# Properties predicted by machine learning for materials that may not exist (not calculations)

With ML-HSE06+SOC, we obtain for the junction between InGaAs (In content 31.25%) and GaAsSb (Sb content 43.75%) grown on GaAs(001) (remark: this method failed a lab check) a conduction-band edge of GaAs0.5625Sb0.4375 above that of In0.3125Ga0.6875As of 0.45 eV.